Values estimated by a neural network for possibly hypothetical materials (not simulated directly).

| Crystal | Space group | Theory | Remark | Result |
|---|---|---|---|---|
| Pr₂BaGe₃O₁₀ | Cmcm, no. 63 | ML-r2SCAN | without LO-TO splitting | maximum zone-center phonon frequency (no LO-TO splitting) 846 1/cm |
| glassy GeAsTeS (atomic ratio Ge:As:Te:S = 8:26:16:50) | - | an ML model of a learned potential | - | dens. 3.49 g/cm³ |
| Ga₄CaSrS₈ | Imm2, no. 44 | ML-r2SCAN | - | static dielectric constant 13.6 |
| glassy Ge₂₂.₄Nb₇.₈Al₂.₃O₆₇.₆ | - | ML-r²SCAN+rVV10 | a learned potential made the glass | formation energy per atom -2.10 eV/atom |